| Crystal | Space group | Method | Plasma frequency [eV] |
|---|---|---|---|
| trigonal Y5Ir2Au | P31m, trigonal | ML-r²SCAN | 2.13 |
| tetragonal Sc3Pt2Co | P4/mmm, tetragonal | ML-r²SCAN | 5.22 |